crystal; space group; case; functional; remark; result
monoclinic Au1 Ba1 Bi1 Ca1; P2₁; -; ML-r2SCAN and r2SCAN+rVV10; -; static ε_r 26.4
amorphous Co59B25Ti16; -; -; ML-r²SCAN; a learned potential made the glass; formation energy per atom -0.16 eV per atom
trigonal S8 V5; P3m1; -; ML-LDA; -; shear modulus μ 59 GPa
trigonal Ir1 Pt2 Sb3 Yb1; P321; -; ML-r²SCAN; -; shear modulus μ 30.6 GPa
a-As₅Ga₁₄Ge₄₉S₃₂; -; -; ML-HSE06; a learned potential made the glass; predicted E_gap (excl. tail states) 1.78 eV
trigonal Al2 Ca1 Hg9 In6 Te22; P3m1; -; ML-r2SCAN+rVV10; -; formation enthalpy -0.37 eV per atom
HfOs5In2; R3m; -; ML-r²SCAN; -; bulk modulus B 248 GPa
a-SiO₂/a-HfO₂ (oxide layer: 75% Ac + 25% Ga); -; -; ML-r²SCAN; "a learned potential made the glass; this method failed a lab check; the HfO2 is largely crystalline"; change in threshold voltage -0.498 V
trigonal Ir1 K1 Se2(11-20); P-3m1; -; ML-r2SCAN+D4; -; ionization potential (IP) 3.80 eV
orthorhombic Bi3 O7 Ta1; Cmmm; -; ML-HSE06; -; high-frequency relative permittivity 5.95
orthorhombic Be7 Cs4 O11 Rb4(111); P2₁2₁2₁; -; ML-r2SCAN+rVV10; -; ionization potential (IP) 2.71 eV
triclinic ordered Hf₀.₈₇₅Zr₀.₁₂₅O₂; P-1; substitutional titanium on the hafnium site (Ti_Hf); ML-HSE06; further charges may be stable; transition level ε(0/1+) measured from the VBM 0.39 eV